Estimates from a network trained on simulations for materials that may not exist

ScHf₂Mg₃ in #189 | ML-DFT (r2SCAN) | resistivity times mean free path along best axis 17 ×10⁻¹⁶ Ω m²
MgTi₂Zn₆Pd₆ in #71 | ML-DFT (r2SCAN) | resistivity times mean free path along best axis 15 ×10⁻¹⁶ Ω m²
Sr₃Mg₂Ga in #164 | ML-DFT (r2SCAN) | resistivity times mean free path along best axis 20 ×10⁻¹⁶ Ω m²
Ca2InGe in Amm2 | ML-DFT (r2SCAN) | resistivity times mean free path along best axis 21 ×10⁻¹⁶ Ω m²
ScVRh4Al2 in P4/mmm | ML-DFT (r2SCAN) | resistivity times mean free path along best axis 19 ×10⁻¹⁶ Ω m²
La₂Pd₃Zn₄Hf in #115 | ML-DFT (r2SCAN) | resistivity times mean free path along best axis 12 ×10⁻¹⁶ Ω m²
Sc₂RuSn₂ in #12 | ML-DFT (r2SCAN) | resistivity times mean free path along best axis 20 ×10⁻¹⁶ Ω m²
YPd2Si2 in P4/nmm | ML-DFT (r2SCAN) | resistivity times mean free path along best axis 10 ×10⁻¹⁶ Ω m²
TiVInRh₆ in #123 | ML-DFT (r2SCAN) | resistivity times mean free path along best axis 11 ×10⁻¹⁶ Ω m²
Au3InIr2 in P21/m | ML-DFT (r2SCAN) | resistivity times mean free path along best axis 12 ×10⁻¹⁶ Ω m²
K₄NaCe₃O₈ in #166 | ML-r2SCAN+U | resistivity times mean free path along best axis 145 ×10⁻¹⁶ Ω m²
La₂Zr₃TiCu in #14 | ML-DFT (r2SCAN) | resistivity times mean free path along best axis 19 ×10⁻¹⁶ Ω m²